Estimated by a model fitted to DFT

compound & case & method & result \\
\hline
tetragonal GeO2 & complex formed by a tellurium-for-oxygen substitution and an iron-for-germanium substitution (TeO–FeGe) & ML-predicted hybrid DFT (HSE06) & binding energy (positive if they attract) (Fe_Ge(0) + Te_O(+1) → Fe_Ge–Te_O(+1)) 1.59 eV \\
m-HfO2 & complex formed by a nitrogen interstitial and a phosphorus-for-hafnium substitution (N_i–P_Hf) & ML-estimated hybrid DFT (HSE06) & binding energy (positive if they attract) (P_Hf(+1) + N_i(-1) → P_Hf–N_i(0)) 1.72 eV \\
zincblende InP & vacancy-mediated tellurium diffusion on the phosphorus sublattice, charge state 0 & ML-predicted DFT (r2SCAN) & migration barrier 2.54 eV \\
alpha-Al2O3 & complex formed by an iron interstitial and a niobium-for-aluminum substitution (Fe_i–Nb_Al) & ML-estimated hybrid DFT (HSE06) & binding energy (positive if they attract) (Fermi level at the conduction band's bottom) 1.36 eV \\